Formula	Functional	Remark	Separation work [J/m^2]
MgGeAs2(110) grown on SnO2(110)	ML-r2SCAN+rVV10	this method failed a lab check	1.38
Fdd2 PtF4(010) on R3c Ag3AsSe3(11-20)	ML-r2SCAN+rVV10	this method failed a lab check	1.07
MgS(100) grown on Fe3Al(100)	ML-r2SCAN+rVV10	this method failed a lab check	1.62
P21/c CaTiSiO5(100) on P3121 Se(10-10)	ML-r2SCAN+rVV10	this method failed a lab check	0.31
hexagonal C(0001) grown on CaZn2As2(10-11)	ML-r2SCAN+rVV10	this method failed a lab check	0.34
Im-3m V(111) on Pm-3m BaSnO3(100), fit 2	ML-r2SCAN+rVV10	this method failed a lab check	4.12
Ta2N(11-2-1) grown on TiO2(112) [I41/amd]	ML-r2SCAN+rVV10	this method failed a lab check	2.46
V(100) grown on CaSe(100), fit 2	ML-r2SCAN+rVV10	this method failed a lab check	1.10